# Predictions of a model fitted to DFT for real and hypothetical materials (not first-principles results)

Q: What does ML-r2SCAN with HSE06 band edges give for a W atom occupying a Ta lattice site (W<sub>Ta</sub>) in CsTaB<sub>2</sub>O<sub>6</sub> (space group Pmn2<sub>1</sub>, #31) (remark: further charges may be stable)?
A: The trap level E<sub>t</sub> − E<sub>v</sub> (+/0) is 3.86 eV.

Q: What does ML-r2SCAN with HSE06 band edges give for a Ni atom occupying a Co lattice site (Ni<sub>Co</sub>) in CoCu<sub>4</sub>O<sub>5</sub> (space group P-3m1, #164) (remark: further charges may be stable)?
A: The trap level E<sub>t</sub> − E<sub>v</sub> (+/0) is 0.69 eV.

Q: What does ML-r2SCAN with HSE06 band edges give for interstitial Y in SrLaYO4 (space group Pnma) (remark: further charges may be stable)?
A: The trap level E<sub>t</sub> − E<sub>v</sub> (+/0) is 4.67 eV.

Task: estimate the ML-HSE06 result for Al on Zn's site in AgZn2GaS4 (space group I-42m) (remark: further charges may be stable).
Answer: trap level E<sub>t</sub> − E<sub>v</sub> (+/0) 2.71 eV

Task: estimate the ML-HSE06 result for a native Ba interstitial (Ba<sub>i</sub>) in Ba<sub>8</sub>As<sub>7</sub>PSe<sub>24</sub> (space group Pmma, #51) (remark: further charges may be stable).
Answer: trap level E<sub>t</sub> − E<sub>v</sub> (+/0) 1.32 eV

Q: What does ML-HSE06 give for a H interstitial defect (H<sub>i</sub>) in barium phosphide (Ba<sub>3</sub>P<sub>2</sub>) (space group P-3m1, #164) (remark: further charges may be stable)?
A: The trap level E<sub>t</sub> − E<sub>v</sub> (+/0) is 0.94 eV.

Task: estimate the ML-r2SCAN with HSE06 band edges result for a Cr atom occupying an In lattice site (Cr<sub>In</sub>) in In<sub>2</sub>AlN<sub>3</sub> (space group Cmc2<sub>1</sub>, #36) (remark: further charges may be stable).
Answer: trap level E<sub>t</sub> − E<sub>v</sub> (+/0) 1.76 eV

Q: What does ML-DD-RSH-CAM give for Cl on O's site in Ba2ScTaO6 (space group Fm-3m) (remark: further charges may be stable)?
A: The trap level E<sub>t</sub> − E<sub>v</sub> (+/0) is 5.37 eV.